Machine-learning estimates, not calculations

hafnon (HfSiO4), lutetium–zirconium defect pair (Lu_Si–Zr_Si) by ML-HSE06 hybrid DFT (remark: shallow levels aren't counted) → donor ionization energy (+/0) 6.58 eV
c-In2O3, zinc–vacancy defect pair (Zn_In–V_O) by ML-HSE06 hybrid DFT (remark: shallow levels aren't counted) → (2+/+) defect level below the bottom of the conduction band 2.38 eV
ZB GaAs, aluminum–tungsten defect pair (Al_Ga–W_Ga) by ML-estimated HSE06 hybrid DFT (remark: shallow levels aren't counted) → acceptor ionization energy (0/-) 1.31 eV
β-Ga2O3, lithium–chlorine defect pair (Li_Ga–Cl_i) by ML-HSE06 hybrid DFT (remark: shallow levels aren't counted) → (+/0) defect level above the top of the valence band 1.23 eV
corundum Al2O3, diffusion of the Sr_Al-V_Al complex, q=-4 by ML-estimated r2SCAN meta-GGA → migration barrier 2.85 eV
zinc-blende InP (space group F-43m), Y on In's site next to a vacancy of In by ML-HSE06 hybrid DFT (remark: shallow levels aren't counted) → (2-/3-) defect level below the bottom of the conduction band 0.34 eV
monoclinic HfO2 (space group #14), magnesium–silicon defect pair (Mg_Hf–Si_O) by ML-HSE06 hybrid DFT → complex binding energy (positive means attraction) for Mg_Hf[2-] + Si_O[0] → (Mg_Hf–Si_O)[2-] 0.81 eV
tetragonal SrTiO3, aluminum–manganese defect pair (Al_Sr–Mn_Ti) by ML-estimated HSE06 hybrid DFT (remark: shallow levels aren't counted) → (4+/3+) defect level above the top of the valence band 0.36 eV
cassiterite (SnO2), aluminum–titanium defect pair (Al_Sn–Ti_Sn) by surrogate HSE06 hybrid DFT (remark: shallow levels aren't counted) → (+/0) defect level above the top of the valence band 0.55 eV
diamond-cubic Ge, nitrogen–fluorine defect pair (N_Ge–F_i) by estimated HSE06 hybrid DFT → complex binding energy (positive means attraction) for neutral pair from neutral constituents 1.43 eV
3C-SiC, interstitial vanadium diffusion, q=+3 by surrogate r2SCAN meta-GGA → migration barrier 2.95 eV
anatase TiO2, diffusion of the Zn_Ti-V_Ti complex, q=-6 by ML-HSE06 hybrid DFT → migration barrier 2.12 eV
wurtzite GaN, vacancy–chromium defect pair (V_Ga–Cr_i) by ML-estimated HSE06 hybrid DFT (remark: shallow levels aren't counted) → acceptor ionization energy (0/-) 2.06 eV
cubic Y2O3 (space group #206), carbon–hafnium defect pair (C_O–Hf_Y) by surrogate HSE06 hybrid DFT (remark: shallow levels aren't counted) → (5+/3+) defect level above the top of the valence band 2.37 eV
β-Si3N4, Zr_i migration, q=0 by estimated HSE06 hybrid DFT → migration barrier 0.46 eV
2H-WSe2 (space group P63/mmc), F on Se's site next to interstitial Fe by ML-HSE06 hybrid DFT (remark: shallow levels aren't counted) → acceptor ionization energy (0/-) 1.34 eV
InGaZnO4 (space group #10), sulfur–oxygen defect pair (S_O–O_i), ordered arrangement of the alloy atoms by surrogate HSE06 hybrid DFT → complex binding energy (positive means attraction) for S_O[0] + O_i[2-] → (S_O–O_i)[2-] 0.39 eV
diamond cubic Si, scandium–iron defect pair (Sc_Si–Fe_i) by ML-predicted HSE06 hybrid DFT (remark: shallow levels aren't counted) → donor ionization energy (+/0) 0.85 eV
2H-MoS2 (space group P63/mmc), Be on Mo's site next to a vacancy of Mo by surrogate HSE06 hybrid DFT → complex binding energy (positive means attraction) for Be_Mo[-] + V_Mo[-] → (Be_Mo–V_Mo)[2-] 1.32 eV
zincblende ZnSe, diffusion of the Fe_Zn-V_Zn complex, q=+1 by ML-estimated HSE06 hybrid DFT → migration barrier 1.71 eV
hexagonal La2O3, strontium–nickel defect pair (Sr_La–Ni_i) by estimated HSE06 hybrid DFT (remark: shallow levels aren't counted) → acceptor ionization energy (0/-) 3.07 eV
HfZrO4 (space group #7), magnesium–vacancy defect pair (Mg_Zr–V_Zr), ordered arrangement of the alloy atoms by surrogate HSE06 hybrid DFT → complex binding energy (positive means attraction) for Fermi level at the host's own trapped hole's level 1.15 eV
YOF (space group R-3m), Ar migration by the interstitial mechanism, rhombohedral, charge 0 by ML-predicted HSE06 hybrid DFT → migration barrier 1.24 eV
wurtzite AlN (space group P63mc), Mg on Al's site next to interstitial N by ML-predicted HSE06 hybrid DFT → complex binding energy (positive means attraction) for Mg_Al[-] + N_i[-] → (Mg_Al–N_i)[2-] -0.37 eV